Estimated by a model fitted to DFT

* MoTe₂ (001) [P2₁/m]/Nb₂O₅ (001) [C2/c] junction: ML-predicted r2SCAN+rVV10 (remark: this method failed a lab check: work of separation) work of separation W_sep 0.29 J/m^2
* NbIr (101) [P4/mmm]/NbP (101) [I4₁md] junction: ML-predicted r2SCAN+rVV10 work of separation W_sep 4.16 J/m^2
* Nb(110) on CaO(110) (rock salt structure): ML-predicted r2SCAN+rVV10 (remark: this method failed a lab check: a work of adhesion's change between two substrates) work of separation W_sep 1.79 J/m^2
* Fm-3m YSe(100) on R-3m Ba2NF(0001): ML-predicted r2SCAN+rVV10 (remark: this method failed a lab check: work of separation) work of separation W_sep 0.97 J/m^2
* P6/mmm NbB2(0001) on I4/mmm TiAl3(112): ML-predicted r2SCAN+rVV10 work of separation W_sep 4.34 J/m^2
* Pnma ZrGe(001) on P63/mmc Nb2AlC(0001): ML-predicted r2SCAN+rVV10 work of separation W_sep 3.91 J/m^2
* NiSi₂ (110) [Fm3̄m]/TiIr₃ (110) [Pm3̄m] junction: ML-predicted r2SCAN+rVV10 work of separation W_sep 4.85 J/m^2
* FeNi₃ (111) [Pm3̄m]/TiGe₂ (001) [Fddd] junction: ML-predicted r2SCAN+rVV10 work of separation W_sep 3.86 J/m^2
* CaCd₂As₂ (101̄1) [P3̄m1]/LaAsTe (001) [Pnma] junction: ML-predicted r2SCAN+rVV10 work of separation W_sep 0.91 J/m^2
* AgBr (100) [Fm3̄m]/SrGa₄O₇ (110) [C2/c] junction: ML-predicted r2SCAN+rVV10 work of separation W_sep 0.79 J/m^2
* Ta₂AlC (0001) [P6₃/mmc]/WTe₂ (001) [Pmn2₁] junction: ML-predicted r2SCAN+rVV10 work of separation W_sep 1.7 J/m^2
* R-3 BiI3(01-12) on Fddd RuGa2(010): ML-predicted r2SCAN+rVV10 work of separation W_sep 1.02 J/m^2